Machine-learning estimates, not calculations

| Compound | Space group | Case | Method | Result |
|---|---|---|---|---|
| Ga2O3 | C2/m | vacancy-mediated nickel diffusion, β-phase, on Ga's site, paired with a vacancy of Ga, charge -4 | ML-r2SCAN | activation energy for migration 1.91 eV |
| 4H-SiC | - | mobile interstitial I in charge state +1 | ML-predicted r2SCAN | migration barrier 2.52 eV |
| CaF2 | Fm-3m | La atom at an interstitial site, q = +3, fluorite-type | ML-HSE06 | migration barrier 3.03 eV |
| ZrO2 | - | interstitial Al atoms in the +3 charge state, monoclinic | ML-estimated r2SCAN | migration enthalpy 2.25 eV |
| Si | - | interstitially diffusing C carrying total charge -2, diamond-cubic | ML-HSE06 | migration barrier 0.74 eV |
| HfO2 | - | I_O-V_O pair, q = +3, polar orthorhombic | ML-estimated HSE06 | migration barrier 2.12 eV |